1. orthorhombic Ca8Zn2Ni5Pd5 (Cmc2_1, orthorhombic): ML-r2SCAN meta-GGA rms Fermi velocity ⟨v_F²⟩^(1/2) 3.27 ×10⁵ m/s
2. Rb2SnF6 (P-3m1): ML-r2SCAN shifted to the HSE06 gap estimated absorption onset energy minus bandgap 0.161 eV
3. orthorhombic Gd5Y6As6O4 (Ama2, orthorhombic): ML-r2SCAN meta-GGA spin polarization of the density of states at the Fermi level 0 %
4. tetragonal Ti4InGe (I422, tetragonal): ML-r2SCAN meta-GGA imaginary part of the interband dielectric function at 1.5 eV 23.2
5. rhombohedral Ca6AlSnIrPt (R-3m, rhombohedral): ML-r2SCAN meta-GGA imaginary part of the interband dielectric function at 0.75 eV 31.5
6. hexagonal La3Mg3Zn5B4Rh8 (P6/mmm, hexagonal): ML-r2SCAN meta-GGA minimum plasma energy ħω_p 2.42 eV
7. hexagonal MnPtW (P6_3/mmc, hexagonal): ML-r2SCAN meta-GGA F_vib including zero-point energy at 50 K 27.7 meV/atom
8. SrIn2Ta2N6 (P1): ML-r2SCAN meta-GGA m_pol (holes) 2.95 m_0